Estimates, from a fitted model

For each compound: ML-estimated bulk modulus [GPa]; ML-estimated formation enthalpy per atom [eV per atom]; ML-estimated melting point [kelvin]
Na3Sc0.99Ti0.01F6, 45 -3.53 1100
Ce4Sc3InBi2Ru2, 62 -0.65 1300
La3Si2Rh2, 77 -0.90 1500
Pr0.4Sm3.6MgNi (No. 216), 44 -0.23 940
LaGe12Os4, 150 -0.25 1600
Fe1.8Mg0.2SiO4, 150 -2.29 1600
ErH3, 90 -0.62 1400
Ni2S3O, 80 -0.59 1100
GdPd2.6Ni0.4B0.44, 150 -0.75 1500
Ca0.97Sr0.03CO3, 70 -2.53 1300
SrTiMn2HgO6, 130 -2.37 1600
Tl1.7Cd0.3Mn2O7, 200 -1.49 1400
Eu0.86Co0.14Mn2As2, 48 -0.75 1500
Sn4TeS3, 36 -0.44 980
CeOsB2, 190 -0.62 2100
Ni2Mo3C0.76N0.24, 330 -0.15 1800